According to ML-r²SCAN, Cs3TcO5 (Cmcm) (remark: without LO-TO splitting) has a highest-frequency Γ mode without LO–TO splitting of 861 cm⁻¹.
At the ML-r²SCAN+rVV10 level, Sr₄Te₃S (Pmmm) (remark: without LO-TO splitting) shows a highest-frequency Γ mode without LO–TO splitting of 188 cm⁻¹.